Predictions of a model fitted to DFT for materials that may not exist (not first-principles results)

With ML-r²SCAN+rVV10 with HSE06 band edges, we obtain for a Cr(110) coating on HfGeO4(001) (scheelite type) an electron barrier of 1.86 eV.
With ML-r²SCAN with HSE06 band edges, we obtain for interstitial Zn in orthorhombic Na2 Pt1 Se2 (No. 36) (optimal growth conditions for forming the defect) (remark: further charges may be stable) a formation energy with Fermi level in mid gap of 2.27 eV.
With ML-r²SCAN+rVV10 with HSE06 band edges, we obtain for Si vacancy in ScSiS3 (P-31m) (remark: further charges may be stable) a transition level above valence band (+1/0) of 0.80 eV.
Calculations on amorphous Ge53S18Se15Te14 with ML-r²SCAN+rVV10 (remark: a learned potential made the glass) yield a formation energy of -0.05 eV/atom.
With ML-r2SCAN, we obtain for cubic In4 W3 Zn16 Zr1 (No. 221) a bulk modulus of 114 GPa.
With ML-r²SCAN+rVV10, we obtain for a monoclinic Cu1 P2(11-2) slab (No. 14) a surface energy of 1.01 J/m2.
Calculations on cubic La2O3(110) covered by cubic CdSe(110) with ML-r²SCAN+rVV10 with HSE06 band edges yield a valence offset (film less substrate) of 0.97 eV.
With ML-r2SCAN, we obtain for a dilute Y solute in Ta (Im-3m) a heat of solution from its element of 2.10 eV.